Within ML-r2SCAN with HSE06 band edges, Ni on Au's site in AuGaSiO5 (Cmcm) (remark: further charges may be stable) is found to have a transition level above valence band (+1/0) of 0.59 eV. Within ML-DD-RSH-CAM, the point defect I_Se in monoclinic silicon diselenide (SiSe2) (P2_1/c) (remark: further charges may be stable) is found to have a transition level above valence band (+1/0) of 2.44 eV. Within ML-r2SCAN with HSE06 band edges, the point defect Vac_Mg in tetragonal ZnMg2As2 (I4_1/acd) (remark: further charges may be stable) is found to have a transition level above valence band (+1/0) of 0.08 eV. Within ML-r2SCAN with HSE06 band edges, the point defect Zr_Y in cubic yttrium pyrosilicate (Y2Si2O7) (Fd-3m) (remark: further charges may be stable) is found to have a transition level above valence band (+1/0) of 4.89 eV. Within ML-HSE06 hybrid DFT, the point defect Mg_i in orthorhombic magnesium selenate (MgSeO4) (Cmcm) (remark: further charges may be stable) is found to have a transition level above valence band (+1/0) of 3.49 eV. Within ML-r2SCAN with HSE06 band edges, the point defect Mo_Ga in trigonal Mo3GaLiO8 (P3m1) (remark: further charges may be stable) is found to have a transition level above valence band (+1/0) of 1.50 eV. The point defect Ba_K in monoclinic K6Si2O7 (P2_1/c) was studied in ML-HSE06 hybrid DFT (remark: further charges may be stable), where its transition level above valence band (+1/0) equals 5.12 eV. Within ML-r2SCAN with HSE06 band edges, N vacancy in Sr3CaSi4As6N2 (P1) (remark: further charges may be stable) is found to have a transition level above valence band (+1/0) of 0.87 eV. Within ML-HSE06 hybrid DFT, the point defect Eu_Zn in orthorhombic AlZn2O2N (Cmc2_1) (remark: further charges may be stable) is found to have a transition level above valence band (+1/0) of 2.10 eV. Within ML-r2SCAN with HSE06 band edges, the point defect Si_N in monoclinic Ga3InN4 (Cm) (remark: further charges may be stable) is found to have a transition level above valence band (+1/0) of 1.15 eV. Within ML-r2SCAN with HSE06 band edges, the point defect H_O in monoclinic hafnia (HfO2) (P2_1/c) (remark: further charges may be stable) is found to have a transition level above valence band (+1/0) of 5.13 eV. The point defect Vac_O in monoclinic PuP2IO8 (C2/m) was studied in ML-DD-RSH-CAM (remark: further charges may be stable), where its transition level above valence band (+1/0) equals 1.92 eV.